## KMo2O5(AsO4) (Pmmn)
ML-r²SCAN shifted to the HSE06 gap results
Δn (long-wavelength limit): 0.10

## Cu2MgSiTe4 (I-42m), O at an interstitial site
ML-r²SCAN+rVV10, against HSE06's band edges results
deepest defect energy level (above the VBM or below the CBM, whichever is closer): 0.47 eV

## Be2GeO4 (Pnma), neutral O vacancy, O-rich
ML-r2SCAN results
unrelaxed formation energy E_f: 6 eV

## ScGaO3(10-11) surface (P63/mmc), from the bulk band edges
ML-HSE06 results
electron affinity (EA): 2.0 eV

## PtAg (R-3m)
ML-r2SCAN results
cohesive energy per atom with spin-orbit coupling (SOC): 4.1 eV/atom

## Cu2ZnGeSe4 (I-42m), Al on Ge's site
ML-r²SCAN with HSE06 band edges results
remark: further charges may be stable
(1-/0) level's depth below the conduction band minimum: 0.8 eV

## Mn2BeTe2F2 (P2/c)
ML-r²SCAN+rVV10 and r²SCAN results
polaron mass for electrons: 1.6 mₑ

## RbCOF3 (P21/c)
ML-r²SCAN + SOC results
valence-band spin-splitting coefficient α: 0.000 eV Å

## CrNb3Se6 (P6322)
ML-r2SCAN results
max. atomic-sphere spin moment ms: 3.1 Bohr magnetons

## La2Sc3Bi5Se15 (P-6m2)
ML-r²SCAN+rVV10 results
hole effective mass along the c axis: 1.1 mₑ

## Ca2CrGeO6(010) surface (P21/c), from the bulk band edges
ML-HSE06 results
electron affinity (EA): 5.0 eV

## K2Co3S4 (Fmmm)
ML-r2SCAN results
valence band DOS mass: 6 mₑ